Estimated by a model fitted to DFT

When a Cu<sub>3</sub>Au(100)/Ir<sub>3</sub>Ge<sub>7</sub>(100) stack is calculated with surrogate r2SCAN+rVV10, the work of separation is 2.77 J m-2.
When a SmRh(110)/Ti<sub>6</sub>O(10-10) stack is calculated with surrogate r2SCAN+rVV10, the work of separation is 3.4 J m-2.
When Pm-3m SrTl(111) on Fm-3m Co2FeAl(100) is calculated with surrogate r2SCAN+rVV10, the work of separation is 2.33 J m-2.
When a MnPt(001)/NaCl(100) stack is calculated with surrogate r2SCAN+rVV10 (remark: this method failed a lab check: work of separation), the work of separation is 0.58 J m-2.